Calculated results with some random noise added

F on interstitial sites carrying total charge -1 in ZnSe (zinc-blende) was studied in approximate r2SCAN, where its rate-limiting migration barrier (in all three dimensions) equals 1.11 eV.
A complex of a N_O substitution and strontium in place of one zirconium atom in monoclinic ZrO2 was studied in approximate HSE06 (remark: N_O–Sr_Zr(0) has rearranged away from the named sites; the host may rearrange around N_O–Sr_Zr(0)), where its energy of the +2/0 transition below the conduction band bottom equals 3.53 eV.
Within approximate HSE06, Ga at a Sn site in litharge-type SnO is found to have a 0/-1 level relative to the VBM of 0.45 eV.
A H interstitial beside Ge on the La site in hexagonal La2O3 was studied in approximate HSE06 (remark: the host may rearrange around Ge_La–H_i(0)), where its binding energy (positive if they attract) (between neutral defects) equals 3 eV.
A complex of substitutional phosphorus on the silicon sublattice and silicon on the hafnium site in hafnon, HfSiO4 was studied in approximate HSE06 (remark: P_Si–Si_Hf(-4) may not be converged; the host may rearrange around P_Si–Si_Hf(-4)), where its fixed-charge binding energy (q = -4) equals 1.5 eV.
The nearest-neighbour pair of C substituting for Si and the Cr interstitial in silicon was studied in approximate HSE06, where its defect-pair binding energy for C_Si(0) + Cr_i(+1) → C_Si–Cr_i(+1) equals -0.42 eV.
C substituting for O adjacent to a single C atom replacing O in α-quartz SiO2 was studied in approximate HSE06 (remark: C_O–C_O(-4) may not be converged), where its pair binding energy for a Fermi level at the conduction band's bottom equals -2.52 eV.
Within approximate HSE06, substitutional N on the S site adjacent to the W vacancy in 2H-WS2 (P63/mmc) (remark: N_S–v_W(-3) may not be converged) is found to have an energy gain upon N_S(-1) + v_W(-2) → N_S–v_W(-3) of -0.8 eV.
The 1NN complex of a vacancy on the Be sublattice with F at a site normally held by O in wurtzite BeO was studied in approximate HSE06, where its thermodynamic charge transition level (0/-1) from the valence band equals 2.36 eV.
Within approximate r2SCAN, the +1 state of H in interstitial configuration in AlN (P63mc) (wurtzite) is found to have a rate-limiting migration barrier (within the (0 0 1) plane) of 1.09 eV.
Within approximate HSE06, a complex of gallium substituting for indium and a Sn_In substitution in bixbyite In2O3 (Ia-3) is found to have a binding energy of the complex formed via Ga_In(0) + Sn_In(+1) → Ga_In–Sn_In(+1) of 0.13 eV.
A complex of a Ga_Zn substitution and S on the O site in wurtzite ZnO was studied in approximate HSE06 (remark: the host may rearrange around S_O(+2)), where its binding energy when E_F lies at the valence band's top equals -0.2 eV.
Within approximate HSE06, a nearest-neighbor pair of a Zr_Al substitution and a Si_Al substitution in α-Al2O3 (remark: some electrons of Si_Al–Zr_Al(-4) may be the host's own; some electrons of Si_Al(-3) may be the host's own) is found to have a binding energy of the -4 complex of 1.78 eV.
Within approximate HSE06, one Ca atom in place of a host Ga atom in the first coordination shell of Li substituting for Ga in beta-Ga2O3 (C2/m) is found to have a binding energy of the neutral pair of 2 eV.
Beryllium at a silicon site paired with a Ge_Si substitution in 4H-SiC was studied in approximate HSE06, where its transition level above valence band (-1/-2) equals 0.97 eV.
Ti replacing a Hf atom beside Mg replacing a Hf atom in Hf0.5Zr0.5O2 in hafnia's polar orthorhombic form, with Hf and Zr in alternate (001) planes was studied in approximate HSE06 (remark: the host may rearrange around Mg_Hf(0)), where its neutral binding energy equals 0.29 eV.
Sn in place of one Ga atom beside a Ge atom occupying a Ga site in wurtzite GaN was studied in approximate HSE06 (remark: at or just beyond a band edge in HSE06), where its position of the +2/0 level above the VBM equals 3.87 eV.
A single Ag atom replacing Cd next to P at a site normally held by Te in cubic CdTe was studied in approximate HSE06, where its binding energy (positive if they attract) (Ag_Cd(-1) + P_Te(-1) → Ag_Cd–P_Te(-2)) equals -0.56 eV.
An O atom occupying a N site beside substitutional C on the N sublattice in cubic BN was studied in approximate HSE06 (remark: at or just beyond a band edge in HSE06), where its 0/-2 level below the conduction band minimum equals -0.16 eV.
Interstitial chromium diffusion in MgO (Fm-3m) (rock-salt, charge +3, unpaired electrons: 3) was studied in approximate r2SCAN (remark: 1 of the search's elastic bands or relaxations gave no result, which could hide a lower path; In r2SCAN a form with the displaced host atom further from the guest, or the host further rearranged, lies up to 0.8 eV below the lowest compact form), where its migration barrier (in all three dimensions) equals 2.08 eV.
Within approximate HSE06, an extra, interstitial Li atom beside a S atom occupying an O site in monoclinic HfO2 (remark: some electrons of S_O–Li_i(0) may be the host's own; a level of S_O–Li_i may be missing) is found to have a E_B (neutral) of 0.17 eV.
Within approximate HSE06, the In-on-Ga substitution and one Li atom in an interstitial position side by side in ZB GaAs is found to have a neutral binding energy of 0.63 eV.
Within approximate HSE06, substitutional C on the S site as a nearest neighbour of the W-on-Mo substitution in molybdenite (MoS2) (P63/mmc) (remark: at or just beyond a band edge in HSE06) is found to have a E(-1/-2) − E_VBM of 1.25 eV.
Within approximate HSE06, a Si_Ga substitution next to interstitial hydrogen in InGaZnO4 (P2/m) (an ordered alloy) is found to have a binding energy (positive if they attract) (between neutral defects) of -0.25 eV.